| Formula | Space group | Case | Functional | Remark | Result |
|---|---|---|---|---|---|
| HgCu2SiSe2S2 | Fmm2, no. 42 | F on the Se site (FSe), Δμ at the growth limit of lowest defect ΔH_f | ML-r2SCAN with HSE06 band edges | further charges may be stable | defect formation energy at mid-gap 0.96 eV |
| Mg2P2Se6 | R-3, no. 148 | F on the Se site (FSe), Δμ at the growth limit of lowest defect ΔH_f | ML-r2SCAN+rVV10 with HSE06 band edges | further charges may be stable | defect formation energy at mid-gap 1.11 eV |
| BiYCaS4 | P2/m, no. 10 | Bi on the Y site (BiY), Δμ at the growth limit of lowest defect ΔH_f | ML-r2SCAN+rVV10 with HSE06 band edges | further charges may be stable | defect formation energy at mid-gap 0.00 eV |
| HfKS2F | P21/m, no. 11 | H at an interstitial site (H_i), Δμ at the growth limit of lowest defect ΔH_f | ML-r2SCAN with HSE06 band edges | further charges may be stable | defect formation energy at mid-gap 0.77 eV |
| AlCa3P3 | Pnma, no. 62 | La on the Al site (LaAl), Δμ at the growth limit of lowest defect ΔH_f | ML-r2SCAN with HSE06 band edges | further charges may be stable | defect formation energy at mid-gap 1.37 eV |
| AgCsO | I4/mmm, no. 139 | Pm on the Ag site (PmAg), Δμ at the growth limit of lowest defect ΔH_f | ML-r2SCAN+rVV10 with HSE06 band edges | further charges may be stable | defect formation energy at mid-gap 5.05 eV |
| RuP2 | Pnnm | S on P's site, in the growth that favours it most | ML-r2SCAN with HSE06 band edges | further charges may be stable | defect formation energy at mid-gap 0.14 eV |
| Tb2O3 | C2/m, no. 12 | vacant O site (VO), Δμ at the growth limit of lowest defect ΔH_f | ML-r2SCAN with HSE06 band edges | further charges may be stable | defect formation energy at mid-gap -1.78 eV |
| ordered Hf0.5Ti0.5O2 | P2/c, no. 13 | Al on the Ti site (AlTi), Δμ at the growth limit of lowest defect ΔH_f | ML-r2SCAN with HSE06 band edges | further charges may be stable | defect formation energy at mid-gap 0.27 eV |
| YAl3O6 | C2/c | interstitial H | an ML model of the study of a defect (r2SCAN, against HSE06's band edges, with one trapped carrier's self-interaction removed) | further charges may be stable | defect formation enthalpy at mid-gap E_F under the growth conditions most favourable to the defect 1.24 eV |
| ThNI | P4/nmm | Nd on Th's site, in the growth that favours it most | ML-r2SCAN+rVV10 with HSE06 band edges | further charges may be stable | defect formation energy at mid-gap 0.15 eV |
| Ga2O3 | C2/m, no. 12 | Co on the Ga site (CoGa), Δμ at the growth limit of lowest defect ΔH_f | ML-r2SCAN with HSE06 band edges | further charges may be stable | defect formation energy at mid-gap 0.45 eV |
| BaCaSi | Pnma | interstitial Ag | an ML model of the study of a defect (r2SCAN, against HSE06's band edges) | further charges may be stable | defect formation enthalpy at mid-gap E_F under the growth conditions most favourable to the defect 0.93 eV |
| Ti2MgCaO6 | R3, no. 146 | Sb at an interstitial site (Sb_i) | an ML model of the study of a defect (r2SCAN, against HSE06's band edges) | further charges may be stable | defect formation enthalpy at mid-gap E_F under the growth conditions most favourable to the defect 2.01 eV |
| Si | P63/mmc, no. 194 | substitutional As atom (AsSi), Δμ at the growth limit of lowest defect ΔH_f | ML-r2SCAN with HSE06 band edges | further charges may be stable | defect formation energy at mid-gap 0.52 eV |
| Ca5P8 | C2/m, no. 12 | As on the P site (AsP), Δμ at the growth limit of lowest defect ΔH_f | ML-r2SCAN with HSE06 band edges | further charges may be stable | defect formation energy at mid-gap -0.03 eV |
| FeV2O4 | Fd-3m | Fe vacancy, in the growth that favours it most | ML-r2SCAN with HSE06 band edges | further charges may be stable | defect formation energy at mid-gap 0.61 eV |
| SnTi3Ca4Si4O20 | P-1, no. 2 | vacant Ti site (VTi), Δμ at the growth limit of lowest defect ΔH_f | ML-r2SCAN with HSE06 band edges | further charges may be stable | defect formation energy at mid-gap 5.54 eV |
| CuInTeS | Cc | Ge on Te's site, in the growth that favours it most | ML-r2SCAN with HSE06 band edges | further charges may be stable | defect formation energy at mid-gap 1.59 eV |
| HfCd2SiP4 | I-4, no. 82 | Li on the Cd site (LiCd), Δμ at the growth limit of lowest defect ΔH_f | ML-r2SCAN with HSE06 band edges | further charges may be stable | defect formation energy at mid-gap 0.42 eV |
| SrGe2P2 | P42mc, no. 105 | N on the P site (NP), Δμ at the growth limit of lowest defect ΔH_f | ML-r2SCAN with HSE06 band edges | further charges may be stable | defect formation energy at mid-gap 1.72 eV |
| BeSi2CN2 | I-4m2 | Se on Be's site | an ML model of the study of a defect (r2SCAN, against HSE06's band edges) | further charges may be stable | defect formation enthalpy at mid-gap E_F under the growth conditions most favourable to the defect 5.50 eV |
| BiMgBaF | P4/nmm, no. 129 | O on the F site (OF) | an ML model of the study of a defect (r2SCAN+rVV10, against HSE06's band edges) | further charges may be stable | defect formation enthalpy at mid-gap E_F under the growth conditions most favourable to the defect 1.63 eV |
| Al4C2SeS | I-4, no. 82 | As on the Se site (AsSe), Δμ at the growth limit of lowest defect ΔH_f | ML-r2SCAN with HSE06 band edges | further charges may be stable | defect formation energy at mid-gap 1.41 eV |